Estimated by a model fitted to DFT

compound	method	remark	interface separation energy [J m-2]
Fm-3m Pt(111) on P4_2/mnm RuO2(101)	ML-estimated r2SCAN+rVV10	-	1.95
P63mc CdSe(10-10) on Fm-3m SrS(100)	ML-estimated r2SCAN+rVV10	-	0.46
P6_3/mmc AuSn(10-11) on I4/mmm Ca4P2O(001)	ML-estimated r2SCAN+rVV10	this method failed a lab check: work of separation	1.4
Fm-3m Li2O(111) on R-3m Ba3V2O8(0001)	ML-estimated r2SCAN+rVV10	-	0.61
Pnma NiSi(111) on P6_3/mmc TaS2(0001)	ML-estimated r2SCAN+rVV10	-	1.7
Cmc21 Sr2Nb2O7(010) on P-4m2 InGaP2(112) [zincblende (110)]	ML-estimated r2SCAN+rVV10	-	0.87
P3121 IrGe4(0001) on Fm-3m NdTe(100)	ML-estimated r2SCAN+rVV10	-	1.59
P-3m1 HfTe2(0001) on R-3m CuRhO2(01-12)	ML-estimated r2SCAN+rVV10	this method failed a lab check: work of separation	0.7